BeCo2Hf2 (space group Cmmm, No. 65) | ML-r2SCAN meta-GGA | lowest Drude plasma frequency: 2.70 eV
Au4Ag3Y4La2Ca2 (space group R-3, No. 148) | ML-r2SCAN meta-GGA | T_Debye: 166 K
Sc6AuZn3 (space group P21/m), (10-2) surface | ML-r2SCAN meta-GGA | isotropic part of the surface stress tensor (positive for tension): 0.85 N/m
SeBr3 (space group R-3m, No. 166), at T = 300 K | ML-r²SCAN+rVV10 | phonon thermal diffusivity: 0.53 mm²/s